A fitted model's guesses (not first-principles results):

Calculations on a H interstitial (Hᵢ) in Cu₆Zn₃Sn₃Se₄S₈ (Cm, #8) with an ML model of the study of a defect (r²SCAN, against HSE06's band edges) (remark: further charges may be stable) yield a defect formation enthalpy at mid-gap EF under the growth conditions most favourable to the defect of 1.4 eV.
Calculations on amorphous SiO₂/HfO₂ with a mixed-oxide dipole layer (50% Al, 50% Na) with ML-r2SCAN meta-GGA (remark: a learned potential made the glass; this method failed a lab check; the HfO2 is largely crystalline) yield a shift in threshold voltage of -0.85 V.
With ML-r2SCAN meta-GGA, we obtain for InAu₂Pd₄ (P4₂/mnm, #136) a plasma energy of 4.9 eV.
With ML-r²SCAN with hybrid band edges, we obtain for a Hf₀.₇Er₀.₃O₁.₈₅/4H-SiC gate stack (remark: a learned potential made the glass; this method failed a lab check; 4f levels left out) a band offset CBM(Hf₀.₇Er₀.₃O₁.₈₅) − CBM(4H-SiC) of 0.7 eV.
With ML-r²SCAN with HSE06's shift, we obtain for amorphous Al57Nb20Hf13Si10 oxide (remark: a learned potential made the glass; this method failed a lab check) a predicted optical band gap (Tauc) of 4.5 eV.
With ML-r2SCAN meta-GGA, we obtain for crystalline Cr3Ta on amorphous Al2O3 (remark: a learned potential made the glass; this method failed a lab check) an EWF of 4.0 eV.
Calculations on β-In0.5Ga1.5O3/β-Ga2O3 on β-Al0.75Ga1.25O3(001) with an ML model of a dielectric-dependent hybrid with spin–orbit coupling (remark: this method failed a lab check) yield a band offset CBM(β-Ga₂O₃) − CBM(β-In₀.₅Ga₁.₅O₃) of 0.4 eV.
Calculations on a MoS₂(0001) [P6₃/mmc]/CsCl(110) [Pm3̄m] stack with ML-r²SCAN+rVV10 with HSE06 band edges yield a band offset VBM(MoS₂) − VBM(CsCl) of 1.1 eV.
With ML-r²SCAN+rVV10 with HSE06 band edges, we obtain for a WN(101̄2) [P6̄m2] contact to BiO₂(100) [C2/c] (remark: this method failed a lab check) an electron Schottky barrier of 0.5 eV.
Calculations on LiTi₂Pb₃O₈ (R3̄m, #166) with ML-r²SCAN+U yield a compression modulus of 72 GPa.
With ML-HSE06 hybrid DFT, we obtain for amorphous Ge₀.₇₄Al₀.₂₆Ox (remark: a learned potential made the glass) a predicted E_gap (incl. tail states) of 4.7 eV.
Calculations on TiNi₂Ga/H-terminated diamond(001) with ML-r2SCAN meta-GGA yield an interfacial energy γ of 1.8 J/m².
With ML-r²SCAN+rVV10, we obtain for the (10-12) surface of KTaTe2 (P63/mmc) an ionization potential (IP) of 3.4 eV.
Calculations on LaYO2I2 (P4mm) with ML-HSE06 hybrid DFT yield an ε_inf of 4.4.
Calculations on single-layer GaTe/NbSe₂ with ML-r²SCAN+rVV10 with HSE06 band edges (remark: this method failed a lab check) yield an electron Schottky barrier of 1.7 eV.
Calculations on Bi in Pt at 800 K with ML-r2SCAN meta-GGA yield a grain-boundary segregation free energy ΔG_seg of -0.7 eV.
Calculations on Mg2SnSb2 (I4cm) with ML-r²SCAN+rVV10 yield a plasma energy of 1.8 eV.
With ML-RPBE, we obtain for Sb₂Se₃(0001) (R3̄m, #166) an energy of hydrogen adsorption with the revised Perdew–Burke–Ernzerhof (RPBE) functional of 1.2 eV.
With ML-r²SCAN+rVV10, we obtain for one chlorine and one hydrogen atom with their lattice sites swapped in C₂H₈CdCl₂N₄S₂ (Pmn2₁, #31) (charge: 0) an energy cost of swapping two nearby atoms of 3.0 eV.
Calculations on V₂Co₂BiSbRh₂ (Pmmm, #47) with ML-r2SCAN meta-GGA yield a modulus of elasticity in shear of 54 GPa.
Calculations on amorphous La16In15Te37Sb32 with ML-r²SCAN+rVV10 (remark: a learned potential made the glass) yield a formation energy of -0.5 eV/atom.
Calculations on La₈Sc₄Al₃Cu₃(2̄12) (P1, #1) with ML-r2SCAN meta-GGA yield a workfunction of 3.0 eV.
Calculations on Ba2Rh7In (P-4m2) with ML-r2SCAN meta-GGA yield a plasma energy of 3.0 eV.
Calculations on the (100) surface of Ce2SiS5 (P21/c) with ML-r2SCAN meta-GGA yield an ionization potential (IP) of 4.9 eV.